| compound | space group | method | remark | top optical phonon [cm-1] |
|---|---|---|---|---|
| Sr5O4Te | I-4, tetragonal | ML-r²SCAN | without LO-TO splitting | 421 |
| WCaN2 | P-6m2, hexagonal | ML-r²SCAN | without LO-TO splitting | 761 |